Estimated by a model fitted to DFT

compound	case	theory	remark	E(+2/+1) - E_VBM [eV]
m-hafnium oxide	copper-nitrogen pair (Cu_i–N_i)	ML-HSE06	shallow levels aren't counted	2.17